ML estimates for materials that may not exist (not simulated directly).

| Compound | Symmetry | Case | Functional | Remark | Result |
|---|---|---|---|---|---|
| YAgSnS4 (yttrium silver tin sulfide) | Imma | Nd atom occupying an Y lattice site (Nd_{Y}), in the growth that favours it most | ML-r2SCAN with HSE06 band edges | further charges may be stable | formation energy with the Fermi level at midgap 0.24 eV |
| cubic NiAl(110)/cubic GaSb(111)B interface, fit 3 | - | - | ML-r2SCAN+rVV10 with HSE06 band edges | this method failed a lab check | n-SBH 0.60 eV |
| alpha-Ta | - | isolated Ru solute atom | ML-DFT-r2SCAN | - | E_sol relative to the pure solute element -1.34 eV |
| NOS2Tb3 | C2/m | S-on-N antisite defect (S_{N}) | ML-r2SCAN with HSE06 band edges | further charges may be stable; 4f levels left out | charge-state transition level (1+/0) referenced to the VBM 3.13 eV |
| HfTi4Al5 | C2/m | - | ML-DFT-r2SCAN | - | bulk modulus 115 GPa |
| interface of Si1−xGex (x = 0.4375) with Si1−xGex (x = 0.40625) grown on Ge(001) | - | - | ML-HSE06+SOC | this method failed a lab check | CBO (Si0.59375Ge0.40625 relative to Si0.5625Ge0.4375) -0.03 eV |
| Cd3W on HfO2 | - | - | ML-DFT-r2SCAN | a learned potential made the glass; this method failed a lab check | effective metal work function 3.81 eV |
| melt-quenched amorphous Si29.7Hf11O15.4N43.9 | - | - | ML-DFT-r2SCAN | a learned potential made the glass | static relative permittivity 11.4 |
| Rb2CaCeS4 (rubidium calcium cerium sulfide) | Aea2 | - | ML-r2SCAN+rVV10 | - | m_h* 1.76 m₀ |
| O10Sc2Se3 | P2_1/c | Cl atom occupying an O lattice site (Cl_{O}) | ML-DD-RSH-CAM | further charges may be stable | charge-state transition level (1+/0) referenced to the VBM 3.84 eV |
| AsGe | P-1 | Ge interstitial (Ge_{i}) | ML-DFT-HSE06 | further charges may be stable | acceptor ionization energy (0/1-) 0.94 eV |
| melt-quenched amorphous La18.6Ta15.3O66.1 | - | - | ML-r2SCAN+rVV10 | a learned potential made the glass | ρ 7.16 g/cm³ |